Estimates for ideal, clean interfaces

P-6m2 MoP(10-10) on a P2$_1$/c LaTaO$_4$(011) substrate by estimated r2SCAN+rVV10 (remark: this method failed a lab check: work of separation) → work of separation 0.72 J/m²